Formula  Symmetry  Method  Result
tetragonal Ga₄SnSb₂Te  I4̄2m, tetragonal  ML-HSE06+D3  high-frequency dielectric constant 14
tetragonal Pd(NbF₆)₂  I4̄2d, tetragonal  ML-HSE06  high-frequency dielectric constant 2.3
rhombohedral In₂₄Al₈AsP₃₁  R3m, rhombohedral  ML-r²SCANh  high-frequency dielectric constant 8
monoclinic Ba₂LuScH₂O₄  C2, monoclinic  ML-r²SCAN  high-frequency dielectric constant 4.2
triclinic AgFe(BF₄)F₂  P1, triclinic  ML-HSE06  high-frequency dielectric constant 2.1
rhombohedral ZnBPS  R3m, rhombohedral  ML-HSE06, on the structure from r²SCAN  ε∞ (HSE06) 7.1
orthorhombic Zn₂PN₃  Imm2, orthorhombic  ML-r²SCAN  clamped-ion permittivity ε∞ computed with the r2SCAN functional 5.3
rhombohedral Sc₃WN₅  R3m, rhombohedral  ML-r²SCAN  clamped-ion permittivity ε∞ computed with the r2SCAN functional 9
monoclinic SnCoGe₂O₆  C2/c, monoclinic  ML-r²SCAN+U and HSE06  high-frequency dielectric constant 3.9
triclinic Li₂NiW₂O₈  P1̄, triclinic  ML-HSE06  high-frequency dielectric constant 4.2
rhombohedral (NO)(AsF₆)  R3, rhombohedral  ML-r²SCAN  clamped-ion permittivity ε∞ computed with the r2SCAN functional 2.2
monoclinic KTlSb₂S₄  P2₁, monoclinic  ML-HSE06, on the structure from r²SCAN+rVV10  ε∞ (HSE06) 6.8
Na2ZnZrO4  Pmn21  ML-r²SCAN  high-frequency dielectric constant 3.1
orthorhombic Ca₆Al₄As₇P  C222₁, orthorhombic  ML-HSEsol  high-frequency dielectric constant 8
orthorhombic BiSc₂PO₈  Cmmm, orthorhombic  ML-r²SCAN  high-frequency dielectric constant 4.9
orthorhombic CoAlCrO₄  Imma, orthorhombic  ML-HSE06  high-frequency dielectric constant 4.0
monoclinic CoGeS₄  P2₁, monoclinic  ML-HSE06  high-frequency dielectric constant 8
orthorhombic Mg₂NbN₃  Ama2, orthorhombic  ML-r²SCAN  clamped-ion permittivity ε∞ computed with the r2SCAN functional 5.3
rhombohedral ZnSc₂CrO₆  R3, rhombohedral  ML-HSE06  high-frequency dielectric constant 5.0
rhombohedral Zn₂BCr₃Se₈  R3̄m, rhombohedral  ML-HSE06  high-frequency dielectric constant 9
tetragonal Mg₃Se₄  P4̄2₁m, tetragonal  ML-HSE06  high-frequency dielectric constant 4.7
tetragonal Hf₃Sn₅Pd₂O₂₀  I4₁/a, tetragonal  ML-r²SCAN  clamped-ion permittivity ε∞ computed with the r2SCAN functional 5.5
orthorhombic Ce(AsO₄)F  Pnma, orthorhombic  ML-HSE06  high-frequency dielectric constant 3.7
cubic Mg₂FeF₆  Fm3̄m, cubic  ML-HSE06  high-frequency dielectric constant 2.0